Machine-learning estimates, not calculations

Compound; Functional; Remark; W_sep [J/m2]
I4/m Ti5Se4(110) on Pnma YCuS2(100); surrogate r2SCAN+rVV10; this method failed a lab check: work of separation; 0.5
P63/mmc Dy(10-11) on P42/mnm CoGa3(001); surrogate r2SCAN+rVV10; -; 3
Fm-3m Ag(111) on P21/m ZrSe3(001); surrogate r2SCAN+rVV10; this method failed a lab check: work of separation; 0.9
Ni2Si(100) (Co2Si structure) with a Cd(0001) overlayer; surrogate r2SCAN+rVV10; this method has passed no lab check, and failed one on pairs that react; 2
CaWO4(001) (scheelite structure) with a Zr(0001) overlayer; surrogate r2SCAN+rVV10; this method failed a lab check: a work of adhesion's change between two substrates; 2.2
MgO(110) (rock salt structure) with a Be(0001) overlayer; surrogate r2SCAN+rVV10; this method failed a lab check: a work of adhesion's change between two substrates; 1.8
PtCoO2(0001)/ZrNi3(10-10); surrogate r2SCAN+rVV10; -; 5.8
Ru2Si(001)/Ti(10-10); surrogate r2SCAN+rVV10; -; 5.5
MgB2(10-11)/CdO(100); surrogate r2SCAN+rVV10; this method failed a lab check: work of separation; 1.8
PdAs2(110)/InGaAs2(100) [zincblende (110)]; surrogate r2SCAN+rVV10; this method failed a lab check: work of separation; 1.3
TiAl3(101)/Cu(100); surrogate r2SCAN+rVV10; -; 3.2
TiN(100)/Hf2Ge(211); surrogate r2SCAN+rVV10; -; 2.3